Calculated results with some random noise added

We ran approximate hybrid DFT (HSE06) on a pair made of Si replacing Ga and Ca replacing Ga (SiGa–CaGa) in wurtzite GaN in P6$_3$mc and found that its binding energy (positive if they attract) (Ca_Ga(-1) + Si_Ga(+1) → Ca_Ga–Si_Ga(0)) is 0.45 eV.
When a pair made of the O self-interstitial and S replacing O ($\mathrm{O_{i}}$–$\mathrm{S_{O}}$) in monoclinic HfO$_2$ in P2$_1$/c is calculated with approximate hybrid DFT (HSE06) (remark: S_O–O_i(+4) has rearranged away from the named sites), the binding energy (positive if they attract) (S_O(+4) + O_i(0) → S_O–O_i(+4)) is 3.87 eV.
When a pair made of the Cu interstitial and a substitutional Ge dopant ($\mathrm{Cu_{i}}$–$\mathrm{Ge_{Si}}$) in diamond cubic Si in Fd$\bar{3}$m is calculated with approximate hybrid DFT (HSE06), the binding energy (positive if they attract) (Ge_Si(0) + Cu_i(0) → Ge_Si–Cu_i(0)) is 0 eV.
When a pair made of an O-site vacancy and an O-site vacancy (VO–VO) in tetragonal SrTiO$_3$ in I4/mcm is calculated with approximate hybrid DFT (HSE06) (remark: sensitive to the host's soft mode; the perfect host can distort, which the reference lacks; v_O–v_O(+4) may not be converged), the binding energy (positive if they attract) (between neutral defects) is -0.3 eV.
When a pair made of B replacing Si and B replacing Si (BSi–BSi) in alpha-quartz SiO$_2$ is calculated with approximate hybrid DFT (HSE06), the binding energy (positive if they attract) (B_Si(-1) + B_Si(-1) → B_Si–B_Si(-2)) is -1.33 eV.
When a pair made of the Ga self-interstitial and Al replacing Ga ($\mathrm{Ga_{i}}$–$\mathrm{Al_{Ga}}$) in monoclinic Ga$_2$O$_3$ is calculated with approximate hybrid DFT (HSE06), the binding energy (positive if they attract) (between neutral defects) is 0.27 eV.
We ran approximate hybrid DFT (HSE06) on a pair made of an O-site vacancy and Ta replacing Zr (VO–TaZr) in monoclinic ZrO$_2$ in P2$_1$/c and found that its binding energy (positive if they attract) (Ta_Zr(0) + v_O(-1) → Ta_Zr–v_O(-1)) is 0.45 eV.
When a pair made of a Se-site vacancy and Re replacing W (VSe–ReW) in 2H-WSe$_2$ is calculated with approximate hybrid DFT (HSE06) (remark: the donor level of Re_W is probably too deep), the binding energy (positive if they attract) (between neutral defects) is 0.91 eV.
When a pair made of an Al-site vacancy and B replacing Al (VAl–BAl) in wurtzite AlN is calculated with approximate hybrid DFT (HSE06) (remark: B_Al–v_Al can rearrange into a lower defect; v_Al can rearrange into a lower defect), the binding energy (positive if they attract) (B_Al(0) + v_Al(-1) → B_Al–v_Al(-1)) is 0.93 eV.